Values estimated by a neural network for possibly hypothetical materials (not first-principles results)

With ML-r2SCAN+rVV10, we obtain for a cubic ScN(100)/perovskite SrBiO$_3$(010) stack, fit 2 (remark: this method failed a lab check) a work per unit area to separate the interface into two free surfaces of 1.29 J/m2.
With ML-r2SCAN meta-GGA, we obtain for MnCoPtSn [Pmmn] a bulk resistivity at room temperature of 11.7 μΩ cm.
Calculations on a (001)-oriented tetragonal BaAu$_2$Ge$_2$ surface [#129] with ML-r2SCAN meta-GGA yield a WF of 4.09 eV.
With ML-r2SCAN meta-GGA, we obtain for cubic Sc$_2$InAl [#225] an estimated energy gap of 0.00 eV.
With ML-HSE06 hybrid DFT, we obtain for a substitutional vanadium impurity at the cadmium site in rhombohedral HgCdSeS [#160] (remark: further charges may be stable) an ε(+/0) − E$_v$ of 0.62 eV.
With an ML model of a calculation of effective masses (r2SCAN on HSE06's structure, without spin-orbit coupling), we obtain for rhombohedral Tl$_2$HfSnO$_6$ [#146] a direction-averaged hole mass of 1.41 m_e.
With ML-HSE06 hybrid DFT, we obtain for PdF3 [Pnma] an estimated energy gap of 1.22 eV.
Calculations on Cu3La on amorphous HfO2 with ML-r2SCAN meta-GGA (remark: a learned potential made the glass; this method failed a lab check) yield a metal gate effective work function of 3.40 eV.
Calculations on a (001)-oriented tetragonal NiPdCuAu surface [#119] with an ML model of the study of adsorption in HSE06 (starting from r2SCAN's structures) yield an E$_{ads}$(H) from HSE06 of -0.19 eV.
Calculations on a cubic TiIr$_3$(100)/tetragonal Ba$_2$ZnN$_2$(001) stack with ML-r2SCAN+rVV10 with HSE06 band edges (remark: this method failed a lab check) yield a φ$_{Bn}$ of 0.34 eV.
With an ML model of a learned potential, we obtain for amorphous Si65Sr28Al7 oxynitride with 35% N a density of 3.26 g/cm^3.
Calculations on the (110) surface of Mg2Ga2PN5 [Cm] with ML-r2SCAN meta-GGA yield a γ$_{surf}$ of 1.76 J/m2.
Calculations on monoclinic SbPO$_3$ [#14] with ML-HSE06 hybrid DFT yield an ε$_∞$ of 3.52.
With ML-r2SCAN meta-GGA, we obtain for tetragonal PtIrSe$_4$ [#109] (remark: without LO-TO splitting) a highest phonon wavenumber at q = 0 (without LO–TO splitting) of 254 cm⁻¹.
With an ML model of a dielectric-dependent hybrid+SOC, we obtain for a LaAlO$_3$/PbTiO$_3$ heterostructure on LaAlO$_3$(001) (remark: this method failed a lab check) a CBM of PbTiO$_3$ relative to LaAlO$_3$ of -2.01 eV.
With ML-r2SCAN+rVV10, we obtain for amorphous Ba–Mg–O–N (35.6 at.% Ba, 20 at.% Mg, 22.2 at.% O and 22.2 at.% N) (remark: a learned potential made the glass) a modulus of elasticity of 40.6 GPa.
With ML-r2SCAN+rVV10, we obtain for amorphous Si–Ca–O–N (32.5 at.% Si, 13.3 at.% Ca, 6 at.% O and 48.2 at.% N) (remark: a learned potential made the glass) a modulus of elasticity of 165 GPa.
Calculations on triclinic Th$_2$H$_2$SeS$_2$ [#2] with ML-r2SCAN+rVV10 yield a G-modulus of 43.3 GPa.
Calculations on the (100) surface of Na2CuAuN2 [Fmmm] with ML-r2SCAN meta-GGA yield an IP of 2.98 eV.
Calculations on trigonal NaAg$_5$Zn$_3$Se$_3$S$_3$ [#157] with ML-r2SCAN meta-GGA yield an ε$_∞$ of 7.35.
With ML-r2SCAN meta-GGA, we obtain for the a-SiO$_2$/a-HfO$_2$ heterostructure with a ternary oxide interlayer of 50 cation% Ga and 50 cation% In (remark: a learned potential made the glass; this method failed a lab check; the HfO2 is largely crystalline) a ΔV$_{th}$ of -0.037 V.
Calculations on Na dissolved in Ag at 800 K with ML-r2SCAN meta-GGA yield an intergranular segregation free energy of -0.24 eV.
With ML-r2SCAN meta-GGA, we obtain for tetragonal Pd$_4$AgAu$_4$ [#139] an estimated energy gap of 0.00 eV.
Calculations on monoclinic lithium lanthanum polyphosphate (LiLaP$_4$O$_{12}$) [#15] with ML-HSE06 with spin-orbit coupling where it matters, over all directions yield a CBM effective mass of 15.5 m_e.